Machine-learning estimates for real and hypothetical materials (not calculations)

* Y2ZrRh2Se3O5 in R-3c: ML-DFT-r2SCAN hole mass 1.1 m_e